Within ML-HSE06, the (010) monoclinic CuSr$_{2}$TeO$_{6}$ surface (space group Pc, No. 7) (from the bulk band edges) is found to have a valence band maximum below the vacuum level of 7.12 eV.
Within ML-r2SCAN, the (10$\bar{1}$7) rhombohedral ZnMgSiO$_{4}$ surface (space group R$\bar{3}$, No. 148) (from the bulk band edges) is found to have a valence band maximum below the vacuum level of 7.37 eV.
Within ML-r²SCAN+rVV10, the (010) orthorhombic MoWS$_{4}$ surface (space group Amm2, No. 38) (from the bulk band edges) is found to have a valence band maximum below the vacuum level of 5.42 eV.
Within ML-HSE06, the (010) surface of La3SmS6 (space group P21212) (from the bulk band edges) (remark: 4f levels left out) is found to have a valence band maximum below the vacuum level of 6.13 eV.
Within ML-HSE06, the (10$\bar{2}$) monoclinic Sb$_{3}$PS$_{6}$ surface (space group P2$_{1}$/m, No. 11) (from the bulk band edges) is found to have a valence band maximum below the vacuum level of 5.62 eV.
Within ML-HSE06, the (103) tetragonal Mg$_{2}$GeSiAs$_{4}$ surface (space group I$\bar{4}$, No. 82) (from the bulk band edges) is found to have a valence band maximum below the vacuum level of 5.51 eV.
the (10$\bar{1}$4) rhombohedral Y$_{2}$BaO$_{6}$ surface (space group R$\bar{3}$, No. 148) (from the bulk band edges) was studied in ML-HSE06, where its valence band maximum below the vacuum level equals 5.90 eV.
the (110) orthorhombic GaAl$_{4}$RbAsN$_{5}$ surface (space group Imm2, No. 44) (from the bulk band edges) was studied in ML-r2SCAN, where its valence band maximum below the vacuum level equals 4.03 eV.
Within ML-HSE06, the (001) surface of Li2ZnO2 (space group C2/m) (from the bulk band edges) is found to have a valence band maximum below the vacuum level of 5.58 eV.
the (211) cubic NbRb$_{3}$S$_{4}$ surface (space group I$\bar{4}$3m, No. 217) (from the bulk band edges) was studied in ML-HSE06, where its valence band maximum below the vacuum level equals 5.35 eV.
the (001) tetragonal Sn$_{2}$Sr$_{3}$O$_{7}$ surface (space group I4/mmm, No. 139) (from the bulk band edges) was studied in ML-HSE06, where its valence band maximum below the vacuum level equals 5.35 eV.
the (10$\bar{1}$4) rhombohedral WPbMnF$_{8}$ surface (space group R$\bar{3}$, No. 148) (from the bulk band edges) was studied in ML-HSE06, where its valence band maximum below the vacuum level equals 6.52 eV.